According to ML-r2SCAN+rVV10 shifted to the HSE06 gap, triclinic HgAl2Te3Se in P1 has a birefringence at 589 nm of 0.185. According to ML-r2SCAN+rVV10 shifted to the HSE06 gap, trigonal ordered Mg3As1.75P0.25 in P-3 has a birefringence at 589 nm of 0.060. At the ML-r2SCAN+rVV10 shifted to the HSE06 gap level, monoclinic O20H16N2 in P21 shows a birefringence at 589 nm of 0.151. At the ML-r2SCAN shifted to the HSE06 gap level, monoclinic K3CdBi5O10 in P21/c shows a birefringence at 589 nm of 0.105. At the ML-r2SCAN shifted to the HSE06 gap level, orthorhombic Ba3P3O10F in P212121 shows a birefringence at 589 nm of 0.0103. According to ML-r2SCAN+rVV10 shifted to the HSE06 gap, triclinic C14H26N4O10 in P-1 has a birefringence at 589 nm of 0.27. At the ML-r2SCAN+U shifted to the HSE06 gap level, triclinic ZrV4Ru2O15 in P-1 shows a birefringence at 589 nm of 0.51. According to ML-r2SCAN+rVV10 shifted to the HSE06 gap, rhombohedral Cs3CeLa3S8 in R-3m has a birefringence at 589 nm of 0.198. At the ML-r2SCAN+rVV10 shifted to the HSE06 gap level, rhombohedral Ca2Y2Se5 in R-3m shows a birefringence at 589 nm of 0.080. According to ML-r2SCAN shifted to the HSE06 gap, rhombohedral BaMgS2 in R-3m has a birefringence at 589 nm of 0.051. According to ML-r2SCAN+rVV10 shifted to the HSE06 gap, triclinic Ga7As5Se3 in P-1 has a birefringence at 589 nm of 0.075. At the ML-r2SCAN+U+rVV10 shifted to the HSE06 gap level, TlCrGeCl6 in P312 shows a birefringence at 589 nm of 0.058. At the ML-r2SCAN+rVV10 shifted to the HSE06 gap level, trigonal Gd4MgTe7 in P-3m1 shows a birefringence at 589 nm of 0.190. At the ML-r2SCAN+rVV10 shifted to the HSE06 gap level, Sr(HSeO3)2 in P-1 shows a birefringence at 589 nm of 0.143. According to ML-r2SCAN shifted to the HSE06 gap, monoclinic K3Nd(PO4)2 in P21/m has a birefringence at 589 nm of 0.0160. According to ML-r2SCAN+rVV10 shifted to the HSE06 gap, triclinic C32H28N10O4S2 in P-1 has a birefringence at 589 nm of 0.64. According to ML-r2SCAN+rVV10 shifted to the HSE06 gap, monoclinic Ge(NH3)2CO3 in P21/c has a birefringence at 589 nm of 0.066. At the ML-r2SCAN+rVV10 shifted to the HSE06 gap level, triclinic CaGa3GeAu2Se6S in P-1 shows a birefringence at 589 nm of 0.32. According to ML-r2SCAN shifted to the HSE06 gap, LaAsSe3 in Pnma has a birefringence at 589 nm of 0.64. According to ML-r2SCAN+rVV10 shifted to the HSE06 gap, tetragonal TlIBr in I4/mmm has a birefringence at 589 nm of 1.13. At the ML-r2SCAN+U shifted to the HSE06 gap level, triclinic LiMoO(PO4) in P-1 shows a birefringence at 589 nm of 0.90. At the ML-r2SCAN+rVV10 shifted to the HSE06 gap level, RbLaMgBr6 in P-31c shows a birefringence at 589 nm of 0.027. At the ML-r2SCAN shifted to the HSE06 gap + spin-orbit coupling level, tetragonal Rb2ZnI2F2 in I4/mmm shows a birefringence at 589 nm of 0.151. At the ML-r2SCAN shifted to the HSE06 gap level, orthorhombic KSb3N2H12 in Cmcm shows a birefringence at 589 nm of 0.91. According to ML-r2SCAN shifted to the HSE06 gap + spin-orbit coupling, trigonal KMgIrF6 in P312 has a birefringence at 589 nm of 0.0236. According to ML-r2SCAN+U shifted to the HSE06 gap, orthorhombic NiAlF5 in Immm has a birefringence at 589 nm of 0.0164. At the ML-r2SCAN+rVV10 shifted to the HSE06 gap level, monoclinic Sr2Ag2SSe2 in C2/m shows a birefringence at 589 nm of 0.172. According to ML-r2SCAN+rVV10 shifted to the HSE06 gap, monoclinic Sb8O8BrCl3F4 in Pm has a birefringence at 589 nm of 0.159. According to ML-r2SCAN shifted to the HSE06 gap, tetragonal SrGaScO4 in P4/nbm has a birefringence at 589 nm of 0.033. According to ML-r2SCAN shifted to the HSE06 gap, monoclinic CsTaN2 in C2/c has a birefringence at 589 nm of 0.142. According to ML-r2SCAN shifted to the HSE06 gap, monoclinic La2Fe6N3Cl6F9 in C2 has a birefringence at 589 nm of 0.29. According to ML-r2SCAN+rVV10 shifted to the HSE06 gap, Cs2TlBr3 in P-3m1 has a birefringence at 589 nm of 0.0099.